Estimates, from a fitted model

# ML-estimated resistivity [μΩ cm]; ML-estimated tensile modulus [GPa]
Ga3Mn5 = 130 160
Fe2TiSc2CaSi3 = 160 160
AgGePr = 150 120
Sc11P10 (space group I4/mmm) = 42 170
Ga2W2Si = 90 250
SnLi2Yb = 69 58
Bi2Tm = 47 63
GaSrSb = 80 61